hexagonal La9 Lu2 N9 Sc1 in No. 181; ML-r2SCAN+rVV10; E<sub>form</sub>: -1.51 eV atom⁻¹